Properties predicted by machine learning for real and hypothetical materials:

[ML-DFT-r2SCAN] La-Y-Sn-Pd compound La₇YSn₄Pd₈ (C2): heat of formation = -1.0 eV atom⁻¹